Surrogate-model predictions

crystal  functional  remark  ideal work of separation [J/m^2]
Li(111)/CuBS2(103) interface  ML-predicted r²SCAN+rVV10  this method failed a lab check: work of separation  1.53
Co2FeAl(100)/ZrPtGe(001) interface  ML-predicted r²SCAN+rVV10  -  3.95
Nb2Se(001)/KN3(112) interface  ML-predicted r²SCAN+rVV10  this method failed a lab check: work of separation  0.6
Bi2MoO6(120)/AlAs(110) interface  ML-predicted r²SCAN+rVV10  -  1.06
Tm(0001)/Co2B(110) interface  ML-predicted r²SCAN+rVV10  -  4.48
ScPt(111)/monoclinic MoO2(10-1) interface  ML-predicted r²SCAN+rVV10  -  2.37
BaNiF6(10-10)/SiO2(001) [P41212] interface  ML-predicted r²SCAN+rVV10  -  1.23
Nb5N6(10-10)/LuMg(100) interface  ML-predicted r²SCAN+rVV10  -  4.84